Surrogate-model predictions

* ScAlN2 (110) (Pmc21) [wurtzite (10-10)] on RbLaS2 (10-11) (R-3m): ML-predicted r²SCAN+rVV10 work of separation 0.98 J/m²
* MgAl2C2 (10-11) (P-3m1) on ZnSiO3 (110) (C2/c): ML-predicted r²SCAN+rVV10 work of separation 1.6 J/m²
* Mo (110) (Im-3m) on ZnS (111)A (F-43m): ML-predicted r²SCAN+rVV10 (remark: this method failed a lab check: work of separation) work of separation 1.97 J/m²
* VTc (100) (Pm-3m) on Mg (10-10) (P63/mmc): ML-predicted r²SCAN+rVV10 work of separation 3.11 J/m²
* PtSi (011) (Pnma) on NbAu2 (10-10) (P6/mmm): ML-predicted r²SCAN+rVV10 work of separation 3.34 J/m²
* Ta (111) (Im-3m) on MoTe2 (0001) (P63/mmc): ML-predicted r²SCAN+rVV10 (remark: this method failed a lab check: work of separation) work of separation 1.42 J/m²
* MnPt (001) (P4/mmm) on PdS2 (001) (Pbca): ML-predicted r²SCAN+rVV10 (remark: this method failed a lab check: work of separation) work of separation 2.16 J/m²
* ZnSiN2 (010) (Pna21) on HfO2 (10-1) (P21/c): ML-predicted r²SCAN+rVV10 work of separation 1.86 J/m²
* RbNdO2 (0001) (R-3m) on Bi2Te2S (0001) (R-3m): ML-predicted r²SCAN+rVV10 work of separation 0.36 J/m²
* AuSn4 (001) (Ccce) on Zr (10-11) (P63/mmc): ML-predicted r²SCAN+rVV10 work of separation 2.89 J/m²
* Hf5Ge3 (10-11) (P63/mcm) on DyCl3 (010) (Cmcm): ML-predicted r²SCAN+rVV10 (remark: this method failed a lab check: work of separation) work of separation 1.23 J/m²
* Pd (110) (Fm-3m) on HoAuSn (110) (F-43m): ML-predicted r²SCAN+rVV10 (remark: this method failed a lab check: work of separation) work of separation 3.82 J/m²
* Ag2O3 (010) (Fdd2) on ZnTiO3 (10-14) (R-3): ML-predicted r²SCAN+rVV10 work of separation 1.42 J/m²
* NbSe2 (0001) (P63/mmc) on Ag3Sn (100) (Pmmn): ML-predicted r²SCAN+rVV10 work of separation 0.9 J/m²
* Ir3Si4 (100) (Pnma) on CuAu3 (100) (Pm-3m): ML-predicted r²SCAN+rVV10 work of separation 2.92 J/m²
* P63/mmc NiSb(10-10) on Pm-3m ScAl3(111): ML-predicted r²SCAN+rVV10 work of separation 1.48 J/m²
* Cmcm CaAg(111) on P63/mmc Co(10-10): ML-predicted r²SCAN+rVV10 work of separation 2.46 J/m²
* P4/mmm CoPt(001) on Fm-3m Pd(111): ML-predicted r²SCAN+rVV10 work of separation 3.96 J/m²
* Pm-3m ThTe(110) on P-6m2 LiPd(10-10): ML-predicted r²SCAN+rVV10 work of separation 2.55 J/m²
* CdO (100) (Fm-3m) on LaN (100) (Fm-3m): ML-predicted r²SCAN+rVV10 work of separation 1.32 J/m²
* PbBr2 (001) (Pnma) on TlAgTe (100) (Pnma): ML-predicted r²SCAN+rVV10 work of separation 0.47 J/m²
* K2SO4 (001) (Pnma) on Ca2PI (0001) (R-3m): ML-predicted r²SCAN+rVV10 work of separation 0.14 J/m²
* P3121 IrGe4(0001) on I-42d AgAlTe2(103): ML-predicted r²SCAN+rVV10 (remark: this method failed a lab check: work of separation) work of separation 1.19 J/m²
* YGe3 (010) (Cmcm) on SrRuO3 (010) (Pnma): ML-predicted r²SCAN+rVV10 work of separation 5.35 J/m²
* BaTe2 (112) (I4/mcm) on ScAlN2 (010) (Pmc21) [wurtzite (10-10)]: ML-predicted r²SCAN+rVV10 work of separation 1.03 J/m²
* PdHg (110) (P4/mmm) on Nb3Sn (110) (Pm-3n): ML-predicted r²SCAN+rVV10 work of separation 3.22 J/m²
* quartz-structured SiO2 (0001) covered by Ce (111): ML-predicted r²SCAN+rVV10 (remark: this method failed a lab check: a work of adhesion's change between two substrates) work of separation 0.42 J/m²
* ScAlN2 (010) (Pmc21) [wurtzite (10-10)] on NdBO3 (101) (Pnma): ML-predicted r²SCAN+rVV10 work of separation 1.72 J/m²
* Si-terminated Mo3Si (110) covered by Sc (0001): ML-predicted r²SCAN+rVV10 (remark: this method has passed no lab check, and failed one on pairs that react) work of separation 3.77 J/m²
* LaSe (100) (Fm-3m) on NaCl (100) (Fm-3m): ML-predicted r²SCAN+rVV10 (remark: this method failed a lab check: work of separation) work of separation 0.34 J/m²
* TiSb2 (110) (I4/mcm) on HfIr3 (100) (Pm-3m): ML-predicted r²SCAN+rVV10 work of separation 3.65 J/m²
* SrZnO2 (100) (Pnma) on Bi2O2S (110) (Pnnm): ML-predicted r²SCAN+rVV10 work of separation 0.66 J/m²